Estimates from a network trained on simulations

compound  symmetry  case  functional  remark  result
YMo6Te8  R-3  neutral Te vacancy, Te-rich  ML-r²SCAN+rVV10  -  ΔE_f 2.56 eV
HfRh/GaN(10-10)  -  -  ML-r²SCAN with HSE06 band edges  this method failed a lab check  electron Schottky barrier 0.65 eV
monoclinic ordered Hf0.5Ti0.5As  Pm  -  ML-r²SCAN+rVV10  -  E_f -1.13 eV atom⁻¹
GaSb0.6875P0.3125/MgSe0.3125S0.6875 on a (001) Ge substrate  -  -  ML-HSE06 with spin–orbit coupling  this method failed a lab check  CBO (second layer relative to the first layer) 0.22 eV
Si0.57B0.34Ta0.09O0.98N0.6 glass  -  -  ML-DFT (r2SCAN)  a learned potential made the glass  static dielectric constant 5.92
a-S37La12Se34Ta17  -  -  ML-r²SCAN+rVV10  a learned potential made the glass  ΔE_form -1.10 eV atom⁻¹
Pt3Sn(111) on KTaO3(110) (cubic perovskite structure)  -  -  ML-r²SCAN+rVV10 with HSE06 band edges  -  electron Schottky barrier 0.02 eV
YN  Fm-3m  S on N's site  ML-hybrid DFT (HSE06)  further charges may be stable  (+1/0) thermodynamic transition level above the valence band edge 1.05 eV